Estimates for ideal, clean interfaces

compound, theory, remark, result
P63/mmc Zn(0001) on R-3m RbSmO2(10-11), estimated r2SCAN+rVV10, this method failed a lab check: work of separation, ideal work of separation (W_sep) 0.53 J m-2
NbAu2 (11-20)/PtTe2 (0001) stack, estimated r2SCAN+rVV10, -, ideal work of separation (W_sep) 1.63 J m-2
In (101)/Fe (100) stack, estimated r2SCAN+rVV10, -, ideal work of separation (W_sep) 2.76 J m-2
LiGa (111)/BiOF (001) stack, estimated r2SCAN+rVV10, this method failed a lab check: work of separation, ideal work of separation (W_sep) 0.86 J m-2
Pd (001)–Ta2Si (112) interface, estimated r2SCAN+rVV10, "this method has passed no lab check, and failed one on pairs that react", separation work 4.55 J m-2
BiTi8O7 (010)/Ba2PCl (0001) stack, estimated r2SCAN+rVV10, this method failed a lab check: work of separation, ideal work of separation (W_sep) 0.69 J m-2
Cmcm Y3Ge4(001) on I4/mmm TiGa3(112), estimated r2SCAN+rVV10, -, ideal work of separation (W_sep) 2.06 J m-2
ScSe (100)/Ba2ZnN2 (001) stack, estimated r2SCAN+rVV10, this method failed a lab check: work of separation, ideal work of separation (W_sep) 0.76 J m-2